Surrogate-model predictions

## Cmcm Pd3S(111)/R-3m RbHoS2(0001) stack
ML-predicted r²SCAN+rVV10 results
remark: this method failed a lab check: work of separation
interfacial work of separation: 0.47 J/m^2

## I4/mmm XeF2(101)/Pm-3m PbTiO3(100) stack
ML-predicted r²SCAN+rVV10 results
interfacial work of separation: 0.79 J/m^2

## R-3m Pt2Te3(0001)/I4/mcm Ni2B(110) stack
ML-predicted r²SCAN+rVV10 results
interfacial work of separation: 2.15 J/m^2

## Fm-3m Ag(100)/Cmcm Zr3AlN(001) stack
ML-predicted r²SCAN+rVV10 results
interfacial work of separation: 2.56 J/m^2